## LaScO3/PbSnO3 on K0.5Ag0.5TaO3(001)
an ML model of a dielectric-dependent hybrid+SOC results
remark: this method failed a lab check
hole barrier from the first layer into the second: -0.50 eV

## CaNi2Ge2As3Pd5 (Cm)
ML-DFT-r2SCAN results
phonon-limited resistivity at 300 K: 47 μΩ cm

## NaAgUSe3 (Cmcm)
ML-DFT-r2SCAN results
hole mass: 3.6 m_e

## Mg6SeS5 (C2/m), point defect Cr_Mg
ML-DFT-HSE06 results
remark: further charges may be stable
transition level above valence band (0/-1): 3.03 eV

## Mg2TiF8 (C2/m)
ML-DFT-r2SCAN results
remark: without LO-TO splitting
top optical phonon: 661 cm-1

## AsP4Au3S13 (R3c)
ML-r2SCAN+rVV10, quasi-harmonic to first order results
mean linear thermal expansion at 300 K by r2SCAN: 15.0 10⁻⁶/K

## LiZrPd6 (P4/mmm)
ML-DFT-r2SCAN results
energy of formation: -0.58 eV/atom

## Cs9Rb3H4S8 (P2_1/c), point defect Vac_Cs
ML-DFT-HSE06 results
remark: further charges may be stable
transition level above valence band (0/-1): 0.72 eV

## CeSi2 (I41/amd)
ML-r2SCAN+rVV10 results
shear modulus: 43.7 GPa

## andalusite (Al2SiO5), point defect N_Si, at the chemical potential limit most favorable to the defect
ML-r2SCAN with HSE06 band edges results
remark: further charges may be stable
formation energy with Fermi level in mid gap: 6.83 eV

## YPdAgSi2 (C2), (110) face
ML-RPBE results
adsorption energy of CO by RPBE: -0.82 eV

## LiCrHB2O6 (C2/c)
ML-r2SCAN+U results
energy of formation: -2.23 eV/atom

## Fm-3m Au(111) on F-43m InSb(110)
ML-r2SCAN+rVV10 with HSE06 band edges results
remark: this method failed a lab check
electron barrier: -0.19 eV

## interface between crystalline Pd3Hf and a-HfO2
ML-DFT-r2SCAN results
remark: a learned potential made the glass
unrelaxed work of separation: 2.82 J/m²

## Ba2Sb2O7 (Cmcm)
ML-DFT-HSE06 results
predicted band gap: 2.78 eV

## LuSc3GeMoC3 (P-3m1), (10-11) surface
ML-RPBE results
adsorption energy of C by RPBE: 1.99 eV

## Ra2SrSO6 (I4/m), (101) face, from the bulk band edges
ML-DFT-HSE06 results
ionization energy: 3.78 eV

## ZrSe2 monolayer in contact with TaSe2
ML-r2SCAN+rVV10 results
unrelaxed work of separation: 0.26 J/m²

## TaTiBe2Ge2Ir2 (P-3m1), (0001) face
ML-r2SCAN+rVV10 results
work function: 4.72 eV

## hexagonal AlB2(10-12) on an orthorhombic SrZrO3(010) substrate
ML-r2SCAN+rVV10 with HSE06 band edges results
remark: this method failed a lab check
electron barrier: 1.41 eV

## KTaO3(110) with an Al(111) overlayer
ML-r2SCAN+rVV10 with HSE06 band edges results
electron barrier: -0.56 eV

## K6Np2IrO11 (C222_1)
ML-GW (G0W0@r2SCAN) results
predicted band gap: 2.35 eV

## film of fcc Co(100) on hexagonal MoN(10-10), fit 2
ML-r2SCAN+rVV10 results
remark: this method failed a lab check
work of separation: 3.50 J/m²

## KTaO3/PbTi0.75Hf0.25O3 heterojunction (substrate: Ca0.5Pb0.5Zr0.5Ge0.5O3(001))
an ML model of a dielectric-dependent hybrid+SOC results
remark: this method failed a lab check
hole barrier from the first layer into the second: -1.15 eV